Estimates for ideal, clean interfaces

Compound	Functional	Remark	Work per unit area to separate the interface into two free surfaces [J/m²]
hexagonal YSi$_2$(10$\bar{1}$0) with a hexagonal Hf$_2$S(0001) overlayer	ML-r2SCAN+rVV10	-	3.6
cubic LaSn$_3$(100) with a monoclinic TaTe$_2$(20$\bar{1}$) overlayer	ML-r2SCAN+rVV10	-	1.1
cubic LiI(100) with a cubic Au(111) overlayer	ML-r2SCAN+rVV10	this method failed a lab check: work of separation	0.5
cubic Ni$_3$Si(100) with a hexagonal Re(10$\bar{1}$1) overlayer	ML-r2SCAN+rVV10	-	6
monoclinic ZnSiO$_3$(100) with a tetragonal V$_5$Si$_3$(101) overlayer	ML-r2SCAN+rVV10	this method failed a lab check: work of separation	2.6
P63/mmc Mg(10-11) on P6422 TaSi2(10-11)	ML-r2SCAN+rVV10	-	2
cubic ZrRh$_3$(110) with a cubic Mo$_3$Al$_2$C(110) overlayer	ML-r2SCAN+rVV10	-	5
tetragonal ZrO$_2$(001) with an orthorhombic NiSb$_2$(110) overlayer	ML-r2SCAN+rVV10	this method failed a lab check: work of separation	0.8